# A fitted model's guesses for known or invented materials

Task: estimate the ML-r2SCAN+rVV10 result for the (010) surface of PtIrBr7 (Fddd).
Answer: E_surf 0.1 J m-2